Approximate values from a learned model for known or invented materials (not simulated directly):

We ran ML-HSE06 + spin-orbit coupling on an InSb/InSb0.125P0.875 heterostructure grown on GaSb(110) and found that its predicted bandgap of InSb is 0.127 eV.
When Mo5C2Cl9 (P-1) is calculated with ML-r2SCAN + spin-orbit coupling, the SOC-induced conduction-band spin splitting is 0.0 meV.
When triclinic Bi4NiV6ZrO18 (P-1) is calculated with ML-r²SCAN, the widest gap in the phonon density of states is 10 1/cm.
When trigonal Re16La7Si8IN8 (P-3m1) is calculated with ML-r²SCAN, the R at the reflectance dip is 42.3 %.
When tetragonal Zn12Tm (I4/mmm) is calculated with ML-r²SCAN, the vibrational free energy at 50 K is 24.4 meV per atom.
When LiPdZn4 (Cmcm) is calculated with ML-r²SCAN, the imaginary dielectric function ε2 (interband only) at 1.25 eV is 29.7.
When Ba3OTe2 (Pnma) is calculated with ML-r2SCAN+rVV10, the glass limit of κ_lat is 0.354 W m-1 K-1.
When a-La0.37Ge0.32Ta0.31O1.97 is calculated with ML-r2SCAN with HSE06's shift (remark: a learned potential made the glass; this method failed a lab check), the refractive index at 633 nm is 1.968.
We ran ML-r2SCAN+rVV10 and r2SCAN on tetragonal Ca2Ba2P2O (I4/mmm) and found that its polaron-renormalised hole mass is 0.56 m_e.
We ran ML-r²SCAN on rhombohedral ZrLa3Li3Se8 (R-3m) and found that its E(VB) − E(VB−1) is 0.002 eV.
We ran ML-r2SCAN+U on triclinic Re2Mn3Rb5O10 (P1) and found that its mean atomic volume is 17.8 Å³/atom.
We ran ML-r2SCAN+rVV10 on monoclinic Ge3SeS2 (C2/c) and found that its L* value is 82.9.
We ran ML-r2SCAN+rVV10 on trigonal Bi2Ti2Ba (P-3m1) and found that its vibrational free energy at 600 K is -217 meV per atom.
We ran ML-r2SCAN+rVV10 shifted to the HSE06 gap on tetragonal Rb4TeBr2 (I4/mmm) and found that its theoretical maximum power conversion efficiency of a 0.5 μm thick solar cell from direct absorption is 5.2 %.
We ran ML-r2SCAN+rVV10 on C10H7F2MnO2 (P-1) and found that its separation of the two highest valence bands in the VBM spin channel is 0.010 eV.
When cubic MnHf7C8 (Fm-3m) is calculated with ML-r2SCAN+rVV10, the E-modulus is 476 GPa.
When monoclinic TaTlOI4 (C2) is calculated with ML-r2SCAN+rVV10, the ⟨ωph⟩ is 136 1/cm.
When CoGa2GeSe6 (C2/c) is calculated with ML-r2SCAN+U, the bulk modulus is 47 GPa.
When hexagonal UPr3O6Cl3 (P63/m) (for T = 300 K) is calculated with ML-r²SCAN, the anharmonic linewidth/frequency (heat-capacity-weighted, %) is 3.12.
When rhombohedral MoCa6 (R-3m) is calculated with ML-r²SCAN, the L* value is 82.7.
We ran ML-r2SCAN + spin-orbit coupling on Ba5Te4Po (Immm) and found that its r2SCAN band gap with spin-orbit coupling is 1.43 eV.
We ran ML-r2SCAN+rVV10 on rhombohedral Sn2GaAgCl6 (R3) and found that its hole eff. mass (c direction) is 3.5 m_e.
We ran ML-r²SCAN on trigonal Cr2Mn2Hf3Y3P8 (P-3m1) and found that its second-order elastic constant C44 is 84.3 GPa.
We ran ML-r2SCAN+U on monoclinic TiMnGd2O6 (P21/c) and found that its fractional change in magnetic moment per fractional change in volume is 0.04.
We ran ML-r²SCAN on orthorhombic GaPt3Mg2La3 (Amm2) and found that its mean atomic volume is 22.9 Å³/atom.
When orthorhombic ordered Ba0.5Ca0.5Cu5 (Imm2) is calculated with ML-r²SCAN, the imaginary dielectric function ε2 (interband only) at 1.5 eV is 17.0.
When a-Ge0.67Zn0.33O1.67 is calculated with ML-r2SCAN with HSE06's shift (remark: a learned potential made the glass; this method failed a lab check), the refractive index at 633 nm is 1.793.
When LaSc5Rh6 (Cmmm) is calculated with ML-r²SCAN, the imaginary dielectric function ε2 (interband only) at 1 eV is 39.1.
When monoclinic SnAl2Sr2 (C2/m) is calculated with ML-r²SCAN, the total DOS at the Fermi energy calculated with SOC is 0.320 per eV per atom.
We ran ML-HSE on tetragonal ErRbS2 (P-421m) (remark: 4f levels left out) and found that its predicted minimum vertical gap between the valence and conduction bands is 3.51 eV.
We ran ML-r²SCAN on tetragonal AuCa2Si2 (P4/mbm) and found that its lowest plasmon energy is 13.4 eV.
When tetragonal AuW8FeTi5Ca5 (P4/mmm) is calculated with ML-r²SCAN, the resistivity scaling figure of merit ρλ for the best axis is 14.5 ×10⁻¹⁶ Ω m².